Lu2TiCr2CdSiSe10 (Pnma, No. 62)
functional: ML-r2SCAN meta-GGA
estimated band gap: 0.30 eV

Ra2As2SiO9 (P-1, No. 2), point defect Vac_O
functional: ML-HSE06 hybrid DFT
remark: further charges may be stable
transition level above valence band (+1/0): 1.74 eV

Fe9O10 (P-1), (2-21) surface, from the bulk band edges
functional: ML-r2SCAN+U
ionization energy: 4.36 eV

Tl2HfSe3 (P21/m, No. 11), point defect Cl_Se, in the growth limit that most favours this defect
functional: ML-r2SCAN+rVV10 with HSE06 band edges
remark: further charges may be stable
formation energy with Fermi level in mid gap: 0.33 eV